Approximate values from a learned model for real and hypothetical materials:

crystal	symmetry	theory	result
Se8H10Ir4OS2	P21	ML-r2SCAN+rVV10 shifted to the HSE06 gap	refractive index at 589 nm 3.12
Al5CuGa4	P4/mmm	ML-r2SCAN	lowest-energy plasmon 15.1 eV